# Surrogate-model predictions for materials that may not exist

## Mg2Mn(AsO4)2 [P21/c], (102) surface, from the bulk band edges
ML-HSE06 results
ionization potential (IP): 7.60 eV

## antifluorite Na2Te, substitutional Sr impurity at the Na site, defect formation energy minimized over growth conditions
ML-r2SCAN+rVV10 with HSE06 band edges results
remark: further charges may be stable
E_form (EF at midgap): -0.34 eV

## Rb3Na5Th2Mn6S14 [P1]
ML-r2SCAN+rVV10 results
hole eff. mass: 8.6 m0

## Bi2Te3 (0001)/Cu2O (111)
ML-r2SCAN+rVV10 with HSE06 band edges results
valence-band edge of Bi2Te3 above that of Cu2O: -0.12 eV